Machine-learning estimates, not calculations

zirconium dodecaboride (110) on iridium(110) was studied in ML-estimated r2SCAN+rVV10, where its W_sep equals 5.1 J/m². palladium(100) on Si₃Ge(210) [diamond structure (310)] was studied in ML-estimated r2SCAN+rVV10 (remark: this method failed a lab check: work of separation), where its W_sep equals 4.1 J/m². P4/mmm MnPt(101) on P-3m1 Ta2C(10-10) was studied in ML-estimated r2SCAN+rVV10, where its W_sep equals 4.5 J/m². PdCoO₂(011̄5) on copper germanium telluride (010) was studied in ML-estimated r2SCAN+rVV10, where its W_sep equals 1.5 J/m².